Rough figures, taken from calculations and perturbed at random

approximate DFT-HSE06 run on magnesium oxide (MgO) in #225, B_Mg–B_Mg finished: pair binding energy (B_Mg (q = +1) + B_Mg (q = +1) → (B_Mg-B_Mg) (q = +2), energy cost of separating the pair) = 0.59 eV